Calculated results with some random noise added

ferroelectric orthorhombic HfO2, defect pair of a zirconium substitutional on hafnium and a tantalum substitutional on hafnium
functional: approximate HSE06 hybrid DFT
remark: some electrons of Ta_Hf–Zr_Hf(-5) may be the host's own; Ta_Hf–Zr_Hf(-5) may not be converged; some electrons of Ta_Hf(-4) may be the host's own
E_b (energy released on pairing) for (Ta_Hf-Zr_Hf) (q = -5) formed from Ta_Hf (q = -4) + Zr_Hf (q = -1): 0.46 eV

Si, defect pair of an interstitial chromium atom and a substitutional boron dopant
functional: approximate HSE06 hybrid DFT
E_b (energy released on pairing) for neutral defects: 1.77 eV

hexagonal La2O3, defect pair of an aluminum substitutional on lanthanum and an aluminum substitutional on lanthanum
functional: approximate HSE06 hybrid DFT
E_b (energy released on pairing) for (Al_La-Al_La) (q = +1) formed from Al_La (q = 0) + Al_La (q = +1): 0.44 eV

Ge, defect pair of a substitutional indium dopant and a substitutional boron dopant
functional: approximate HSE06 hybrid DFT
E_b (energy released on pairing) for neutral defects: -0.26 eV

4H-SiC (P6_3mc), defect pair of an oxygen substitutional on carbon and a nitrogen substitutional on carbon
functional: approximate HSE06 hybrid DFT
E_b (energy released on pairing) for (N_C-O_C) (q = +3) formed from N_C (q = +1) + O_C (q = +2): -1.35 eV

AlN, defect pair of a sulfur substitutional on nitrogen and a hafnium substitutional on aluminum
functional: approximate HSE06 hybrid DFT
E_b (energy released on pairing) for (Hf_Al-S_N) (q = +2) formed from Hf_Al (q = +1) + S_N (q = +1): -0.64 eV

cubic Y2O3, defect pair of a zirconium substitutional on yttrium and a calcium substitutional on yttrium
functional: approximate HSE06 hybrid DFT
E_b (energy released on pairing) for (Ca_Y-Zr_Y) (q = +1) formed from Ca_Y (q = 0) + Zr_Y (q = +1): 0.07 eV

wurtzite GaN (P63mc), Ca on Ga's site next to Cd on Ga's site
functional: approximate HSE06 hybrid DFT
E_b (energy released on pairing) for (Ca_Ga-Cd_Ga) (q = -1) formed from Ca_Ga (q = 0) + Cd_Ga (q = -1): 0.26 eV